Surrogate-model predictions

Calculations on orthorhombic perovskite YScO3 (100) deposited on tetragonal BaSrTi2O6 (100) [perovskite (110)] with estimated r2SCAN+rVV10 yield a work of separation (WoS) of 2.68 J m-2. Calculations on face-centered cubic Au (111) deposited on rhombohedral NaHoS2 (10-14) with estimated r2SCAN+rVV10 (remark: this method failed a lab check: work of separation) yield a work of separation (WoS) of 0.87 J m-2.